# Neural-network predictions for possibly hypothetical materials

| Crystal | Space group | Functional | Predicted fundamental gap including spin–orbit effects [eV] |
|---|---|---|---|
| Zr3CuTeS | P2_1, monoclinic | ML-r²SCAN+rVV10 | 0.00 |
| Sc5Ga2Sn2 | Cmce, orthorhombic | ML-DFT (r2SCAN) | 0.00 |
| La5ZnAl4 | P4/mmm | ML-DFT (r2SCAN) | 0.00 |
| Rb2Yb5O4(GdO3)3 | P3 | ML-DFT (r2SCAN) | 0.30 |
| GeTa2O6 | C2/c, monoclinic | ML-r²SCANh | 3.32 |
| Sr2Ca6Sb4H2O | P-1, triclinic | ML-r²SCAN+rVV10 | 1.30 |
| Mg7O(CoO3)4 | C2/c, monoclinic | ML-hybrid DFT (HSE06) | 3.33 |
| Li3V2Ag3Se4S4 | C2/c, monoclinic | ML-hybrid DFT (HSE06) | 1.64 |
| Ge6H6N4S4 | C2/c | ML-hybrid DFT (HSE06) | 3.07 |
| K3Ce(PO4)2 | P21/m | ML-r²SCAN+U | 2.07 |
| YSb5O12 | R-3m, rhombohedral | ML-hybrid DFT (HSE06) | 4.71 |
| Cd7GeBi16O48 | P-31m, trigonal | ML-hybrid DFT (HSE06) | 1.30 |
| KLa3GeSb2 | Pnnm, orthorhombic | ML-hybrid DFT (HSE06) | 0.19 |
| CoFeSe3 | Pca2_1, orthorhombic | ML-r²SCAN+rVV10 | 0.00 |
| Cs2NaSiH7 | Ima2, orthorhombic | ML-hybrid DFT (HSE06) | 3.67 |
| WFe2Pd | I4/mmm | ML-DFT (r2SCAN) | 0.00 |
| La2YAuO6 | R-3, rhombohedral | ML-DFT (r2SCAN) | 2.34 |
| Pt3MgGa | C2/c, monoclinic | ML-DFT (r2SCAN) | 0.00 |
| Pb2Mg(BrO3)2 | C2/m, monoclinic | ML-DFT (r2SCAN) | 1.93 |
| BaSrLi2Se2F2 | R-3m | ML-hybrid DFT (HSE06) | 3.78 |
| PtP2Au4 | R-3m | ML-hybrid DFT (HSE06) | 0.06 |
| Li2Ti5Mo3O20 | Pnc2 | ML-r²SCANh | 3.14 |
| AlSeF | Pnnm, orthorhombic | ML-hybrid DFT (HSE06) | 4.33 |
| TiMnGe | Pnma, orthorhombic | ML-DFT (r2SCAN) | 0.00 |